Estimates, from a fitted model

Columns: ML-estimated volume per atom [Å³ per atom]; ML-estimated thermal conductivity [W/(cm K)]; ML-estimated Debye temperature [kelvin]
Pr3Ni3H7C14 = 10.75 0.131 431
Li0.8Na0.2TaO3 = 10.95 0.0287 507
Rb3PrSe3 = 36.8 0.0084 155
Li2Sn0.7Ge0.3Se3 = 24.6 0.0205 220
CdCl = 25.8 0.0127 160
monoclinic PrKSiS4 (P21, #4) = 25.3 0.0107 239
Ce7GaSi8B2Rh10 = 17.68 0.0282 294
SnAl2Cl8 = 28.9 0.0070 162
monoclinic Na1.94K0.06HSe2NO7 (P21/c, #14) = 13.74 0.0104 286
Ca2BaSi2O6F2 = 13.70 0.0165 474
RuIn2Ca = 21.6 0.222 241
H2As3O8 = 11.08 0.0397 398
Mo2Zn2P3ClO15 = 13.83 0.0239 373
YSiRu2N = 14.38 0.139 394
Cl4MgSr (P21) = 25.7 0.0122 247
Pb2TiNdLiO6 = 14.10 0.0113 305